Formula  Space group  Case  Functional  Result
tetragonal Ga$_2$SbP  P$\bar{4}$m2, No. 115  at 300 K  ML-r2SCAN  lattice thermal conductivity without isotope scattering 28.6 W/(m K)
triclinic Ge$_2$SeTe  P$\bar{1}$, No. 2  -  ML-r²SCAN+rVV10  directionally averaged lattice thermal conductivity κ$_l$ at 300 K for a monoisotopic composition (Peierls–Boltzmann equation, r2SCAN) 2.26 W/(m K)
MgBe3Se4  P-43m  temperature: 300  ML-r²SCAN+rVV10  directionally averaged lattice thermal conductivity κ$_l$ at 300 K for a monoisotopic composition (Peierls–Boltzmann equation, r2SCAN) 33 W/(m K)
SrTi6Tl18S3O20  P-1  at 300 K  ML-r2SCAN  lattice thermal conductivity without isotope scattering 0.54 W/(m K)
AlGaSi2As4Se8  Imma  temperature: 300  ML-r²SCAN+rVV10  directionally averaged lattice thermal conductivity κ$_l$ at 300 K for a monoisotopic composition (Peierls–Boltzmann equation, r2SCAN) 2.10 W/(m K)
monoclinic Cs$_3$Ag$_2$GaS$_4$  P2$_1$/c, No. 14  -  ML-r²SCAN+rVV10  directionally averaged lattice thermal conductivity κ$_l$ at 300 K for a monoisotopic composition (Peierls–Boltzmann equation, r2SCAN) 0.33 W/(m K)
orthorhombic NaAlGeO$_4$  Imma, No. 74  temperature: 300  ML-r2SCAN  directionally averaged lattice thermal conductivity κ$_l$ at 300 K for a monoisotopic composition (Peierls–Boltzmann equation, r2SCAN) 15.0 W/(m K)
KAc2TaO6  Imma  temperature: 300  ML-r2SCAN  directionally averaged lattice thermal conductivity κ$_l$ at 300 K for a monoisotopic composition (Peierls–Boltzmann equation, r2SCAN) 2.48 W/(m K)
C11H22N2S4  P21  temperature: 300  ML-r2SCAN  directionally averaged lattice thermal conductivity κ$_l$ at 300 K for a monoisotopic composition (Peierls–Boltzmann equation, r2SCAN) 0.99 W/(m K)
monoclinic RaCrNi$_5$As$_2$O$_{14}$  C2/m, No. 12  at 300 K  ML-r²SCAN+U  lattice thermal conductivity without isotope scattering 7.1 W/(m K)
rhombohedral NaScBi$_2$SeO$_4$  R$\bar{3}$m, No. 166  -  ML-r2SCAN  directionally averaged lattice thermal conductivity κ$_l$ at 300 K for a monoisotopic composition (Peierls–Boltzmann equation, r2SCAN) 3.3 W/(m K)
rhombohedral RaAl$_3$(PO$_4$)(SO$_4$)(OH)$_6$  R3m, No. 160  at 300 K  ML-r²SCAN+U  lattice thermal conductivity without isotope scattering 3.9 W/(m K)
rhombohedral SrTiN$_2$  R$\bar{3}$m, No. 166  at 300 K  ML-r2SCAN  lattice thermal conductivity without isotope scattering 3.6 W/(m K)
Sr4Ca2Zn3F18  Pnnm  temperature: 300  ML-r2SCAN  directionally averaged lattice thermal conductivity κ$_l$ at 300 K for a monoisotopic composition (Peierls–Boltzmann equation, r2SCAN) 1.42 W/(m K)
tetragonal AgAlSiS$_4$  I$\bar{4}$, No. 82  -  ML-r²SCAN+rVV10  directionally averaged lattice thermal conductivity κ$_l$ at 300 K for a monoisotopic composition (Peierls–Boltzmann equation, r2SCAN) 2.56 W/(m K)
trigonal CoSi$_2$O$_6$  P$\bar{3}$1m, No. 162  at 300 K  ML-r2SCAN  lattice thermal conductivity without isotope scattering 38 W/(m K)
orthorhombic Mg$_3$ZnO$_4$  Pmn2$_1$, No. 31  at 300 K  ML-r2SCAN  lattice thermal conductivity without isotope scattering 35 W/(m K)
monoclinic Tl$_2$Cu$_2$P$_2$Se$_9$  P2$_1$/c, No. 14  -  ML-r²SCAN+rVV10  directionally averaged lattice thermal conductivity κ$_l$ at 300 K for a monoisotopic composition (Peierls–Boltzmann equation, r2SCAN) 0.298 W/(m K)
tetragonal ScAgCr$_2$O$_8$  I$\bar{4}$, No. 82  at 300 K  ML-r2SCAN  lattice thermal conductivity without isotope scattering 1.78 W/(m K)
triclinic C$_{14}$H$_{14}$ClN$_3$O  P$\bar{1}$, No. 2  at 300 K  ML-r²SCAN+rVV10  lattice thermal conductivity without isotope scattering 1.62 W/(m K)
triclinic Rb$_9$I$_2$ClO$_3$  P1, No. 1  at 300 K  ML-r²SCAN+rVV10  lattice thermal conductivity without isotope scattering 0.38 W/(m K)
tetragonal InGaO$_3$  I4$_1$/a, No. 88  -  ML-r2SCAN  directionally averaged lattice thermal conductivity κ$_l$ at 300 K for a monoisotopic composition (Peierls–Boltzmann equation, r2SCAN) 6.0 W/(m K)
monoclinic Zr$_6$Zn$_{15}$Pt$_2$O$_{31}$  C2/c, No. 15  -  ML-r2SCAN  directionally averaged lattice thermal conductivity κ$_l$ at 300 K for a monoisotopic composition (Peierls–Boltzmann equation, r2SCAN) 5.8 W/(m K)
GeTeSe4  Cm  at 300 K  ML-r2SCAN  lattice thermal conductivity without isotope scattering 1.68 W/(m K)